# Values estimated by a neural network for known or invented materials (not calculations)

HfPd5Sn4 (P4/mmm); ML-DFT-r2SCAN; E_form: -0.46 eV per atom
Cd3BaS4 (Pmn21); ML-HSE06, on the structure from r2SCAN; high-frequency dielectric constant (HSE06): 4.78
In2GeSe (I-42d), Ge self-interstitial (Ge_i); ML-r2SCAN+rVV10 with HSE06 band edges (remark: further charges may be stable); donor level (0/+) above Ev: 0.46 eV
Sc4Se3SBr4 (P21); ML-r2SCAN+rVV10; electron effective mass m*: 2.04 m0
interface of SrTiO3 with Sr0.5Ca0.5HfO3, coherently strained to (001)-oriented Y0.5Bi0.5ScO3; an ML model of a dielectric-dependent hybrid with spin–orbit coupling (remark: this method failed a lab check); CBO (Sr0.5Ca0.5HfO3 relative to SrTiO3): 2.29 eV
SrCuAtO6 (P312); ML-DFT-r2SCAN (remark: without LO-TO splitting); highest-frequency Γ mode without LO–TO splitting: 657 cm⁻¹
TbAg3Te3 (R-3), at 300 K; ML-r2SCAN+rVV10; lattice thermal conductivity κ_pure of isotopically pure material: 0.51 W m⁻¹ K⁻¹
ScZr5 (Amm2); ML-r2SCAN+D4; modulus of rigidity (G): 46.7 GPa
Zn3MoN4 (Pmn21), (010) surface; ML-r2SCAN+rVV10; ionization potential: 5.63 eV
MgHfSb2O8(111) surface (Cmmm); ML-DFT-r2SCAN; ionization potential: 7.40 eV
InAs0.9375Sb0.0625/Zn0.625Mg0.375Se on InAs(001); ML-HSE06 with spin–orbit coupling (remark: this method failed a lab check); CBO (Zn0.625Mg0.375Se relative to InAs0.9375Sb0.0625): 0.93 eV
Ca8Ge15RuO40 (Pm); ML-DFT-r2SCAN; hole effective mass: 13.8 m0
Be3WC2O10 (P-1); ML-DFT-r2SCAN (remark: without LO-TO splitting); highest-frequency Γ mode without LO–TO splitting: 1508 cm⁻¹
beta-cobalt metal, dilute La dopant; ML-DFT-r2SCAN; heat of solution ΔH_sol from the pure element: 3.51 eV
LaGa4 (Imma); ML-DFT-r2SCAN; estimated band-gap energy: 0.00 eV
SrSnS2 (Pmc21); ML-r2SCAN+rVV10; electron effective mass m*: 0.29 m0
Nb3Tl2AgF18 (P-1), at 300 K; ML-DFT-r2SCAN; lattice thermal conductivity κ_pure of isotopically pure material: 0.40 W m⁻¹ K⁻¹
monolayer SnO/VS2 interface; ML-r2SCAN+rVV10 with HSE06 band edges (remark: this method failed a lab check); electron barrier height: 2.99 eV
NiSc6S6 (R-3); ML-DFT-r2SCAN; ωp: 2.04 eV
Mn2In5Pd2Au18 (Amm2); ML-DFT-r2SCAN (remark: without LO-TO splitting); highest-frequency Γ mode without LO–TO splitting: 182 cm⁻¹
Zn3Mo2O9 (P21/m), N atom occupying a Mo lattice site (N_Mo); ML-r2SCAN with HSE06 band edges (remark: further charges may be stable); acceptor level (−/0) above Ev: 1.93 eV
cadmium(II) selenide (P3221), vacant Cd site (Va_Cd); ML-DFT-HSE06 (remark: further charges may be stable); acceptor level (−/0) above Ev: 0.50 eV
monolayer PtS2/Sn(100) interface; ML-r2SCAN+rVV10 with HSE06 band edges (remark: this method failed a lab check); electron barrier height: 0.75 eV
Pb2ZnFeO6 (R3); ML-DFT-r2SCAN; modulus of rigidity (G): 48.0 GPa
Y3Te4 (R-3m); ML-DFT-r2SCAN; ωp: 2.47 eV
Mn8Zn7 (P-3m1), (10-12) surface; ML-RPBE; energy of nitrogen adsorption with the revised Perdew–Burke–Ernzerhof (RPBE) functional: -0.85 eV
ZnBeSi2N4 (I-4), P atom occupying a Si lattice site (P_Si); ML-DFT-HSE06 (remark: further charges may be stable); donor level (0/+) above Ev: 4.71 eV
2L-Sc2Te5 (SG 15); ML-r2SCAN+rVV10 (remark: this method failed a lab check); work of adhesion (Wad): 0.379 J/m²
TcCr2O8 (C2/m); ML-r2SCAN+U+rVV10; modulus of rigidity (G): 24.3 GPa
Mn solute in W at 600 K; ML-DFT-r2SCAN; intergranular segregation free energy: -0.65 eV
YNi3As2 (P-3m1); ML-DFT-r2SCAN; modulus of rigidity (G): 47.6 GPa
Cs2BaZn4Ga4Sb8O32 (P2); ML-DFT-r2SCAN; estimated band-gap energy: 2.24 eV